# Neural-network predictions

When amorphous Fe0.55Co0.12Cr0.08B0.25 is calculated with ML-r2SCAN (remark: a learned potential made the glass; the modulus is about 15% above a fully relaxed glass's), the modulus of elasticity is 186 GPa.

When amorphous Ga56La44 oxide is calculated with ML-r2SCAN+rVV10 (remark: a learned potential made the glass), the modulus of elasticity is 87 GPa.

We ran ML-r2SCAN+rVV10 on amorphous Si0.11C0.69O0.07H0.13 (ρ = 3.036 g/cm³) (remark: a learned potential made the glass) and found that its modulus of elasticity is 429 GPa.

We ran ML-r2SCAN+rVV10 on amorphous La74Pt26 oxide (remark: a learned potential made the glass) and found that its modulus of elasticity is 75 GPa.

We ran ML-r2SCAN+rVV10 on amorphous Zr0.57Nb0.23Hf0.14Al0.06O2.08 (remark: a learned potential made the glass) and found that its modulus of elasticity is 127 GPa.

When amorphous Si87Ni13 oxynitride with 26% N is calculated with ML-r2SCAN+rVV10 (remark: a learned potential made the glass), the modulus of elasticity is 107 GPa.

When amorphous Sr0.93Al0.07O1.04 is calculated with ML-r2SCAN+rVV10 (remark: a learned potential made the glass), the modulus of elasticity is 53 GPa.

When amorphous Co49Fe28B20Zr3 is calculated with ML-r2SCAN (remark: a learned potential made the glass; the modulus is about 15% above a fully relaxed glass's), the modulus of elasticity is 176 GPa.

When amorphous Al0.45Nb0.36Hf0.19O1.96 is calculated with ML-r2SCAN+rVV10 (remark: a learned potential made the glass), the modulus of elasticity is 119 GPa.

We ran ML-r2SCAN+rVV10 on amorphous Ba60Ta22Nb18 oxide (remark: a learned potential made the glass) and found that its modulus of elasticity is 47 GPa.

We ran ML-r2SCAN+rVV10 on amorphous B71C16H13 at 2.052 g/cm³ (remark: a learned potential made the glass) and found that its modulus of elasticity is 245 GPa.

When amorphous aluminum calcium oxynitride (Ca/(Al+Ca) = 0.45, N/(N+O) = 0.52) is calculated with ML-r2SCAN+rVV10 (remark: a learned potential made the glass), the modulus of elasticity is 120 GPa.